- La(001) on Al2O3(0001) (corundum structure): ML-r2SCAN+rVV10 film–substrate separation 2.0 angstrom
- Fe(110) in contact with rutile-type RuO₂(101): ML-r2SCAN+rVV10 film–substrate separation 1.3 angstrom
- Mo(110) in contact with Y-terminated aluminium diboride-type YB₂(112̄1): ML-r2SCAN+rVV10 film–substrate separation 1.9 angstrom
- TiN(001) in contact with TiAl-terminated antiperovskite-type Ti₃AlN(001): ML-r2SCAN+rVV10 film–substrate separation 2.1 angstrom
- Ir(001) in contact with Ta-terminated ε-Fe2N-type Ta₂N(0001): ML-r2SCAN+rVV10 film–substrate separation 2.1 angstrom
- Pb(001) in contact with zircon-type YVO₄(110): ML-r2SCAN+rVV10 film–substrate separation 2.6 angstrom
- Pd(001) in contact with Si-terminated FeSi-type CoSi(111): ML-r2SCAN+rVV10 film–substrate separation 1.2 angstrom
- Al(001) in contact with X1 oxyorthosilicate-type La₂SiO₅(1̄01): ML-r2SCAN+rVV10 film–substrate separation 1.8 angstrom
- CoAl(110) on VN(110) (rock salt structure): ML-r2SCAN+rVV10 film–substrate separation 1.8 angstrom
- Ni(111) on Mo2C(111) (ζ-Fe2N structure): ML-r2SCAN+rVV10 film–substrate separation 1.5 angstrom
- Pt(111) in contact with rock salt-type VN(001): ML-r2SCAN+rVV10 film–substrate separation 2.1 angstrom
- In(101) in contact with Fe2P-type Pd₂Si(0001): ML-r2SCAN+rVV10 film–substrate separation 2.0 angstrom
- Al(111) in contact with rock salt-type ZrN(110): ML-r2SCAN+rVV10 film–substrate separation 2.2 angstrom
- Al(111) in contact with FeSi-type CoSi(110): ML-r2SCAN+rVV10 film–substrate separation 1.6 angstrom
- Al₃Sc(111) in contact with wolframite-type InTaO₄(1̄11): ML-r2SCAN+rVV10 film–substrate separation 1.3 angstrom
- Sc(0001) in contact with N-terminated TaN(112̄1) (ε-TaN type): ML-r2SCAN+rVV10 film–substrate separation 1.0 angstrom
- Au(001) in contact with CuAl2-type W₂B(101): ML-r2SCAN+rVV10 film–substrate separation 1.9 angstrom
- Ag(001) on WSi-ended W5Si3(110) (W5Si3 structure): ML-r2SCAN+rVV10 film–substrate separation 2.0 angstrom
- Pt₃Sn(111) in contact with TiSi₂(001) (C49 type): ML-r2SCAN+rVV10 film–substrate separation 1.9 angstrom
- Nb(110) in contact with Ca-terminated orthorhombic perovskite-type CaTiO₃(010): ML-r2SCAN+rVV10 film–substrate separation 2.3 angstrom
- La(111) in contact with Ti-terminated tetragonal perovskite-type PbTiO₃(100): ML-r2SCAN+rVV10 film–substrate separation 1.8 angstrom
- Rh(001) in contact with antifluorite-type Li₂O(110): ML-r2SCAN+rVV10 film–substrate separation 2.1 angstrom
- Ru(0001) on Mo2N(001) (anti-anatase structure): ML-r2SCAN+rVV10 film–substrate separation 2.2 angstrom
- Ru(0001) in contact with V-terminated A15-type V₃Si(111): ML-r2SCAN+rVV10 film–substrate separation 1.7 angstrom
- Pd(111) in contact with anti-CdI2-type Nb₂C(011̄1): ML-r2SCAN+rVV10 film–substrate separation 2.1 angstrom
- Ni(001) in contact with B-terminated rhombohedral MoB2-type MoB₂(0001): ML-r2SCAN+rVV10 film–substrate separation 1.7 angstrom
- Ag(111) on Mo2B(101) (CuAl2 structure): ML-r2SCAN+rVV10 film–substrate separation 2.1 angstrom
- Pd(001) in contact with anti-CdI2-type Ta₂C(0001): ML-r2SCAN+rVV10 film–substrate separation 2.1 angstrom
- Pb(001) in contact with TaN(001) (rock salt type): ML-r2SCAN+rVV10 film–substrate separation 2.7 angstrom
- Al₃Sc(111) in contact with β-YF3-type YF₃(111): ML-r2SCAN+rVV10 film–substrate separation 1.8 angstrom
- Ga(010) in contact with rock salt-type KCl(110): ML-r2SCAN+rVV10 film–substrate separation 2.8 angstrom
- Ir(111) in contact with bismite-type Bi₂O₃(010): ML-r2SCAN+rVV10 film–substrate separation 2.1 angstrom